Machine-learning estimates, not calculations

FeSi-type PdGa(100) with an antifluorite Rh2P(100) overlayer was studied in ML-r²SCAN+rVV10, where its work of separation equals 3.47 J/m².
Pnma Fe3C(010) on Cmcm InPO4(010) was studied in ML-r²SCAN+rVV10 (remark: this method failed a lab check: work of separation), where its work of separation equals 1.88 J/m².
Pnnm In4Te3(010) on Pm-3m RbHgF3(110) was studied in ML-r²SCAN+rVV10, where its work of separation equals 0.66 J/m².
Within ML-r²SCAN+rVV10, P42/n Zr3Ge(100) on P4/mmm CoPt(001) is found to have a work of separation of 4.53 J/m².